Rough figures, taken from calculations and perturbed at random

* rocksalt MgO, Li on the Mg site complexed with Na on the Mg site (Li(Mg)–Na(Mg)): approximate HSE binding energy of the complex ((Li(Mg)-Na(Mg))′′ from Li(Mg)′ + Na(Mg)′, energy cost of separating the pair) -0.5 eV